Estimates, from a fitted model

# ML-estimated hardness H [gigapascals]; ML-estimated polycrystalline shear modulus [GPa]; ML-estimated bulk modulus [GPa]; ML-estimated volume per atom V₀ [Å³ per atom]
Zr4Fe2O (space group Fd-3m), 8.1 57 152 16.42
SrMgZr2O6, 11.5 96 158 12.36
BrMo3, 4.79 58 139 17.23
Cr5NiB2, 14.3 148 238 10.00
Mg2In11, 0.51 9.5 41.3 25.3
ScB4V, 23.7 214 224 8.94
TiZrWC3, 27.5 196 272 11.12
AlOs1.28Cr0.72B2, 12.4 151 255 10.32
V0.79Al0.21 (space group Im-3m), 6.1 59 150 14.16
ZrTi2Ir2Ag2As4, 5.2 56 133 17.01
YbCr2Sb10, 2.52 31.9 59 25.1
Cr5SiB2, 15.4 157 220 10.27
Er3Co13B2, 6.3 66 159 12.67
FeCoPd, 2.47 64 175 12.83
Y3GaN, 8.6 69 97 21.1
YbZn2SbAs, 3.43 27.8 58 23.0
La2HoTaO7, 7.6 77 137 14.32
Lu2SnO5, 9.2 67 151 13.52
Gd2.985Nd0.015Sc1.99Al0.01Ga3O12, 11.6 75 160 12.65
NbCdAu (space group C2/c), 3.36 56 144 18.30
AgSn4, 0.83 12.2 57 25.0
Zr5(CrGe)2, 8.5 70 127 18.41
SmNb2Fe10, 8.6 68 143 13.87
TaNbN2, 22.7 232 340 10.68
Ti3SeO8, 6.0 47.4 110 12.18
Nb2Al0.9Sn0.1O, 9.4 85 196 14.16
Hf5Tl2In3Cu, 3.83 56 109 20.9
CaSnMoAs2P2, 3.97 32.7 58 22.0
GeB2Mo5, 15.9 139 272 12.71
CrSi2As4Au, 5.1 32.6 85 20.1
CuIrPtRu (space group Pmmm), 2.61 115 263 13.68
Ir0.993Pt0.009Os0.006Sb0.993Ni0.993, 4.12 62 189 15.34